Properties predicted by machine learning (not calculations).

When the a-ZrO2–largely disordered NiTa interface is calculated with ML-r2SCAN (remark: a learned potential made the glass), the work of adhesion W_ad for rigid separation is 3.77 J m-2.

We ran ML-r2SCAN on the a-ZrO2–crystalline HfNbN2 interface (remark: a learned potential made the glass) and found that its work of adhesion W_ad for rigid separation is 1.81 J m-2.

We ran ML-r2SCAN on the a-HfO2–largely disordered CaOs interface, with 2 O/nm² at the interface (remark: a learned potential made the glass) and found that its work of adhesion W_ad for rigid separation is 3.64 J m-2.

When Al3Zr on amorphous Al2O3 with 4.5 O/nm² between them is calculated with ML-r2SCAN (remark: a learned potential made the glass), the work of adhesion W_ad for rigid separation is 2.33 J m-2.

When Ca3Tl on amorphous ZrO2 is calculated with ML-r2SCAN (remark: a learned potential made the glass), the work of adhesion W_ad for rigid separation is 3.24 J m-2.

When the a-Al2O3–crystalline WZrC2 interface is calculated with ML-r2SCAN (remark: a learned potential made the glass), the work of adhesion W_ad for rigid separation is 1.44 J m-2.

We ran ML-r2SCAN on the a-ZrO2–Os3Lu interface, with 7 O/nm² at the interface (remark: a learned potential made the glass) and found that its work of adhesion W_ad for rigid separation is 3.71 J m-2.

When the a-HfSiO4–crystalline Mo3Ta interface is calculated with ML-r2SCAN (remark: a learned potential made the glass), the work of adhesion W_ad for rigid separation is 1.85 J m-2.

We ran ML-r2SCAN on the a-Al2O3–TiZn interface (remark: a learned potential made the glass) and found that its work of adhesion W_ad for rigid separation is 1.82 J m-2.

We ran ML-r2SCAN on the a-HfO2–CoSb interface, with 4.5 O/nm² at the interface (remark: a learned potential made the glass) and found that its work of adhesion W_ad for rigid separation is 1.79 J m-2.

When the a-Al2O3–crystalline Ti3FeN4 interface is calculated with ML-r2SCAN (remark: a learned potential made the glass), the work of adhesion W_ad for rigid separation is 1.20 J m-2.

When the a-HfO2–Sb3Sc interface, with 7 O/nm² at the interface is calculated with ML-r2SCAN (remark: a learned potential made the glass), the work of adhesion W_ad for rigid separation is 3.58 J m-2.

When crystalline Ag3Cu on amorphous ZrO2 is calculated with ML-r2SCAN (remark: a learned potential made the glass), the work of adhesion W_ad for rigid separation is 0.54 J m-2.

When the a-Al2O3–Ag3Au interface is calculated with ML-r2SCAN (remark: a learned potential made the glass), the work of adhesion W_ad for rigid separation is 0.61 J m-2.

When the a-Al2O3–Ni3Sc interface is calculated with ML-r2SCAN (remark: a learned potential made the glass), the work of adhesion W_ad for rigid separation is 2.64 J m-2.

When the a-SiO2–W3Ni interface is calculated with ML-r2SCAN (remark: a learned potential made the glass), the work of adhesion W_ad for rigid separation is 1.46 J m-2.

We ran ML-r2SCAN on the a-HfO2–Pt3Fe interface (remark: a learned potential made the glass) and found that its work of adhesion W_ad for rigid separation is 1.69 J m-2.

When the a-SiO2–Tc3Au interface is calculated with ML-r2SCAN (remark: a learned potential made the glass), the work of adhesion W_ad for rigid separation is 0.43 J m-2.

We ran ML-r2SCAN on the a-HfO2–crystalline HfSc interface, with 7 O/nm² at the interface (remark: a learned potential made the glass) and found that its work of adhesion W_ad for rigid separation is 3.30 J m-2.

We ran ML-r2SCAN on the a-ZrO2–largely disordered BaW interface (remark: a learned potential made the glass) and found that its work of adhesion W_ad for rigid separation is 3.09 J m-2.

We ran ML-r2SCAN on crystalline AgCo on amorphous HfO2 (remark: a learned potential made the glass) and found that its work of adhesion W_ad for rigid separation is 0.75 J m-2.

We ran ML-r2SCAN on the a-Al2O3–Ni3Ir interface, with 2 O/nm² at the interface (remark: a learned potential made the glass) and found that its work of adhesion W_ad for rigid separation is 1.83 J m-2.

When the a-SiO2–Ru3In interface is calculated with ML-r2SCAN (remark: a learned potential made the glass), the work of adhesion W_ad for rigid separation is 0.27 J m-2.

We ran ML-r2SCAN on the a-Al2O3–crystalline V3WN4 interface (remark: a learned potential made the glass) and found that its work of adhesion W_ad for rigid separation is 1.36 J m-2.

When the a-HfSiO4–Nb3Mo interface, with 7 O/nm² at the interface is calculated with ML-r2SCAN (remark: a learned potential made the glass), the work of adhesion W_ad for rigid separation is 1.84 J m-2.

We ran ML-r2SCAN on the a-SiO2–crystalline NbYN2 interface (remark: a learned potential made the glass) and found that its work of adhesion W_ad for rigid separation is 1.62 J m-2.

When the a-ZrO2–Al3Mo interface is calculated with ML-r2SCAN (remark: a learned potential made the glass), the work of adhesion W_ad for rigid separation is 1.90 J m-2.

When the a-Al2O3–Bi3Si interface is calculated with ML-r2SCAN (remark: a learned potential made the glass), the work of adhesion W_ad for rigid separation is 0.28 J m-2.

We ran ML-r2SCAN on Ni3Mo on amorphous SiO2 (remark: a learned potential made the glass) and found that its work of adhesion W_ad for rigid separation is 0.72 J m-2.

We ran ML-r2SCAN on the a-Al2O3–crystalline Zr3AlC4 interface (remark: a learned potential made the glass) and found that its work of adhesion W_ad for rigid separation is 2.93 J m-2.

When the a-ZrO2–crystalline Hf3TaN4 interface is calculated with ML-r2SCAN (remark: a learned potential made the glass), the work of adhesion W_ad for rigid separation is 1.61 J m-2.

We ran ML-r2SCAN on the a-HfO2–crystalline Mo3ReC4 interface, with 4.5 O/nm² at the interface (remark: a learned potential made the glass) and found that its work of adhesion W_ad for rigid separation is 2.94 J m-2.